Compound	Method	Remark	Electron barrier height [eV]
C2/c Ta6S(001) on I-42d AgAlSe2(101), fit 4	ML-r2SCAN+rVV10 with HSE06 band edges	this method failed a lab check	0.70
Fm-3m Cu(110) on Pnma AlO2H(100)	ML-r2SCAN+rVV10 with HSE06 band edges	this method failed a lab check	3.16
Cmcm Hf3AlN(001) on P4/nmm AgLaOS(001)	ML-r2SCAN+rVV10 with HSE06 band edges	this method failed a lab check	0.55
Fm-3m LaS(100) on P-3m1 HfS2(0001)	ML-r2SCAN+rVV10 with HSE06 band edges	this method failed a lab check	0.25
K (110)/CsH (100)	ML-r2SCAN+rVV10 with HSE06 band edges	this method failed a lab check	0.42
Hf3AlN (001)/CaSO4 (001)	ML-r2SCAN+rVV10 with HSE06 band edges	this method failed a lab check	2.48
Ti5Te4 (100)/Ba2Bi2O5 (10-1)	ML-r2SCAN+rVV10 with HSE06 band edges	this method failed a lab check	0.31
δ-NbN (100)/MgSiAs2 (001)	ML-r2SCAN+rVV10 with HSE06 band edges	this method failed a lab check	1.16
Ag (111)/GaAlO3 (10-14) [R-3c]	ML-r2SCAN+rVV10 with HSE06 band edges	this method failed a lab check	1.86
Cu (111)/Y2SiO5 (11-1)	ML-r2SCAN+rVV10 with HSE06 band edges	this method failed a lab check	2.66
NiAs (10-10)/Sb2S3 (100)	ML-r2SCAN+rVV10 with HSE06 band edges	this method failed a lab check	0.57
Na (100)/LaLuO3 (001), lattice match 4	ML-r2SCAN+rVV10 with HSE06 band edges	this method failed a lab check	2.46
Co2MnSi (110)/Ag2BaSnSe4 (010)	ML-r2SCAN+rVV10 with HSE06 band edges	this method failed a lab check	0.75
MnIr (110)/OsSb2 (010)	ML-r2SCAN+rVV10 with HSE06 band edges	this method failed a lab check	0.04
Pd (100)/Zn2SnO4 (001) [spinel (100)], lattice match 2	ML-r2SCAN+rVV10 with HSE06 band edges	this method failed a lab check	0.66
NbGa3 (001)/MgTa2O6 (100)	ML-r2SCAN+rVV10 with HSE06 band edges	this method failed a lab check	0.56